Predictions of a model fitted to DFT for materials that may not exist:

Calculations on a (101) slab of tetragonal Al$_3$MnNb$_4$ (space group P4/mmm) with ML-PBEsol yield a work function of 4.16 eV.
With ML-r2SCAN, we obtain for a (01-12) slab of rhombohedral CoCu$_3$ (space group R-3m) a work function of 4.69 eV.